formula, space group, method, mean phonon frequency [1/cm]
tetragonal Ac2AlNO3, I4mm, ML-r²SCAN, 311
tetragonal O5VW, P4/n, ML-r2SCAN+U+rVV10, 415
monoclinic O8V3Zn, Cm, ML-r2SCAN+U, 388
monoclinic NaO3V, Cm, ML-r²SCAN, 371
triclinic AsBr4Cl2In, P1, ML-r2SCAN+U+rVV10, 124
triclinic CuNi3O28P8Zn4, P-1, ML-r2SCAN+U, 493
TiFeCoAl, F-43m, ML-r²SCAN, 278
trigonal As2F2HfO6, P-3m1, ML-r2SCAN+rVV10, 394
CuSn, P63/mmc, ML-r²SCAN, 129
monoclinic AgRb3S3, C2/m, ML-r2SCAN+rVV10, 130
tetragonal BiBrO, P4/nmm, ML-r2SCAN+rVV10, 193
rhombohedral IrNb3NiV3, R-3m, ML-r²SCAN, 192